Surrogate-model predictions

[surrogate r2SCAN+rVV10] Pd(111) on LaGaO3(100) (orthorhombic perovskite structure) (remark: this method failed a lab check: a work of adhesion's change between two substrates): work of separation = 1.4 J/m²